Estimated by a model fitted to DFT

Ni(001) deposited on BaO(110) | ML-estimated r2SCAN+rVV10 (remark: this method failed a lab check: a work of adhesion's change between two substrates) | W_sep 1.44 J m-2
hexagonal NbAu2(10-11)/matlockite-type PbBrF(001) interface | ML-estimated r2SCAN+rVV10 (remark: this method failed a lab check: work of separation) | W_sep 0.7 J m-2
WC-type ZrTe(10-11)/brownmillerite Ca2Al2O5(010) interface | ML-estimated r2SCAN+rVV10 (remark: this method failed a lab check: work of separation) | W_sep 1.62 J m-2
fcc Cu(110)/tetragonal AlInP2(112) [zincblende (110)] interface | ML-estimated r2SCAN+rVV10 (remark: this method failed a lab check: work of separation) | W_sep 1.87 J m-2
cubic CoSi(100)/kesterite-type Cu2ZnGeTe4(001) interface | ML-estimated r2SCAN+rVV10 (remark: this method failed a lab check: work of separation) | W_sep 1.8 J m-2
R-3m Sr2NI(11-20) on Fm-3m CaF2(111) | ML-estimated r2SCAN+rVV10 | W_sep 0.45 J m-2
full-Heusler Co2FeAl(100)/hexagonal Nb2GaC(0001) interface | ML-estimated r2SCAN+rVV10 | W_sep 5.54 J m-2
orthorhombic Zr2Se(100)/monoclinic ZrS3(001) interface | ML-estimated r2SCAN+rVV10 (remark: this method failed a lab check: work of separation) | W_sep 1.12 J m-2
P4/mmm PdHg(101) on Fm-3m BaSe(100) | ML-estimated r2SCAN+rVV10 (remark: this method failed a lab check: work of separation) | W_sep 0.72 J m-2
Cmcm ScGe2(001) on P-3m1 CaZn2P2(10-11) | ML-estimated r2SCAN+rVV10 (remark: this method failed a lab check: work of separation) | W_sep 1.33 J m-2
rhombohedral Ni3S2(01-12)/cubic ScN(100) interface | ML-estimated r2SCAN+rVV10 (remark: this method failed a lab check: work of separation) | W_sep 1.79 J m-2
cubic TbHg(110)/CrB-type NiB(010) interface | ML-estimated r2SCAN+rVV10 | W_sep 2.82 J m-2